Estimates, from a fitted model

# ML-estimated linear thermal expansion coefficient [ppm/K]
Sn2CS 12.8
Na5Pb2O6 21.6
CsFe(TeO4)2 9.7
GdB2 7.9
K0.99Na0.01F 33.9
K(FeSe)2 25.8
LiAlS2 9.0
AlC2TiW2 8.1